Surrogate-model predictions

According to estimated r2SCAN+rVV10, a film of ThIr5 (10-10) on TiGe2 (010) has a work of separation of 3.68 J/m².

At the estimated r2SCAN+rVV10 level, a film of BaMoO3 (111) on InF3 (11-20) (remark: this method failed a lab check: work of separation) shows a work of separation of 2.59 J/m².

At the estimated r2SCAN+rVV10 level, a film of BaTiF6 (11-20) on CsCl (110) shows a work of separation of 0.24 J/m².

According to estimated r2SCAN+rVV10, a film of YB4 (100) on LaSeF (10-12) (remark: this method failed a lab check: work of separation) has a work of separation of 1.66 J/m².

According to estimated r2SCAN+rVV10, Pm-3m NbIr3(111) on P-3m1 PtSe2(0001) has a work of separation of 1.95 J/m².

At the estimated r2SCAN+rVV10 level, a film of TiC (100) on NbPd3 (001) shows a work of separation of 3.41 J/m².

At the estimated r2SCAN+rVV10 level, Pm-3m LaMg(110) on P-3m1 MgAl2C2(10-11) (remark: this method failed a lab check: work of separation) shows a work of separation of 1.63 J/m².

According to estimated r2SCAN+rVV10, a film of NbSb2 (10-1) on Ir3Si (001) has a work of separation of 2.88 J/m².